Properties predicted by machine learning for possibly hypothetical materials (not calculations)

cubic Mn2 Mo1 Ta1 (space group Fm-3m, No. 225) by ML-r2SCAN → transverse sound speed 2.84 km/s
orthorhombic Ca1 Ga2 Hf1 Si1 (space group Imm2, No. 44) by ML-r2SCAN → colour CIELAB (L*) 74.5